La3AgNi2 (P4/mmm, no. 123) by ML-DFT-r2SCAN -> plasma frequency 4.70 eV
orthorhombic Ir2Si (001)/tetragonal CdZnTe2 (001) [zincblende (100)] by ML-r2SCAN+rVV10 (remark: this method failed a lab check) -> work of separation 1.43 J/m²
AgAu14Al (P4/mmm, no. 123) by ML-DFT-r2SCAN -> plasma frequency 7.15 eV
Na11Mg2Ga3P8 (P2_1/m, no. 11) by ML-DFT-HSE06 -> estimated band gap 1.85 eV
Ir12Pb9S28O14 (R-3m) by ML-DFT-r2SCAN -> plasma energy in r2SCAN 1.02 eV
Mg4CuAl2 (R-3m), (10-14) surface by ML-BEEF-vdW, on RPBE's structures -> adsorption energy of H by BEEF-vdW -0.15 eV
a-Si–Se–S (22 at.% Si, 54 at.% Se and 24 at.% S) by ML-r2SCAN+rVV10 (remark: a learned potential made the glass) -> density 3.11 g/cm³
LiCu6F12 (R-3, no. 148) by ML-DFT-r2SCAN -> shear modulus 25.4 GPa
ZnSnTeO6 (0001) (P-31c, no. 163), from the bulk band edges by ML-r2SCAN+U -> ionization energy 8.18 eV
In0.75Al0.25As0.625P0.375/ZnMgSe (Zn content 56.25%) heterostructure, coherently strained to (110)-oriented InAs by ML-HSE06 + SOC (remark: this method failed a lab check) -> hole barrier from the first layer into the second 0.94 eV
Ba in Ag at 800 K by ML-DFT-r2SCAN -> free energy of segregation to grain boundaries -1.30 eV
Zn7(LaI2)6(OH)F (Cm) by ML-DD-r2SCANH with spin-orbit coupling -> estimated band gap 1.62 eV